Rough figures, taken from calculations and perturbed at random.

Next is Pna21 LiB3O5(100) on R-3c Ba3W2O9(01-12), where approximate r²SCAN+rVV10 with HSE06 band edges puts the VBO (LiB₃O₅ − Ba₃W₂O₉) at about -0.19 eV.
The short answer is that the approximate r²SCAN+rVV10 with HSE06 band edges CBO (MgAl₂S₄ − Bi₂Te₂S) for MgAl2S4 on Bi2Te2S is about 1.7 eV.
What does approximate r²SCAN+rVV10 with HSE06 band edges give for the CBO (AgCu₂PS₄ − Ag₂ZnSiS₄) of Pmn21 AgCu2PS4(010) on Pc Ag2ZnSiS4(010)? about 0.04 eV.
Next is Ge in place of Al, Ga or In at the interface of In0.5Al0.5P on In0.5Ga0.5P(001) (1.55×10¹⁴ per cm²), where approximate HSE06 puts the energy for In-site substitution in the In₀.₅Ga₀.₅P interior with respect to the main interfacial site at 0.02 eV.
Going by approximate r²SCAN+rVV10 with HSE06 band edges, the CBO (Lu₂O₃ − Sc₂O₃) for Ia-3 Lu2O3(110) on Ia-3 Sc2O3(110) should be 0.33 eV.
We report the approximate HSE06 segregation energy from bulk Si for an interstitial Na atom at the Si₀.₅Ge₀.₅-on-Si(111) interface (1.95×10¹⁴ cm⁻²) (remark: the alloy is an ordered stand-in) as about -0.20 eV.
The approximate r²SCAN segregation energy from bulk Ge for thallium occupying Ge or Si lattice sites at the interface of germanium on (001)-oriented silicon (0.84×10¹⁴ cm⁻²) is about 0.18 eV.
According to approximate HSE06, the metastable transition level ε(+/2+) measured down from the CBM for V(As)-Hᵢ in zinc-blende gallium monoarsenide (remark: v_As–H_i can rearrange into a lower defect) equals 0.3 eV.
The approximate HSE06 number for the ΔE_m for migration in the (0 0 1) plane of Ga migration by the vacancy mechanism in ZnO (P63mc, wurtzite, on Zn's site, paired with a vacancy of Zn, charge -1) is about 1.70 eV.
The approximate HSE06 prediction for the transition level ε(2-/-) measured from the VBM of a vacancy of C next to a vacancy of Si in 4H-SiC (P63mc) is about 2.3 eV.
Property: segregation energy from bulk Ge; system: N substituting for Ge at the interface between GaAs and the Ge(001) substrate (0.78×10¹⁴ cm⁻²); approximate r²SCAN value: about -0.49 eV.
For As(C)-Si(C) in diamond (carbon), the approximate r²SCAN relative energy of the most stable configuration found at 2.52 Å separation (q = +1, closest pair set to zero) is -2.0 eV.
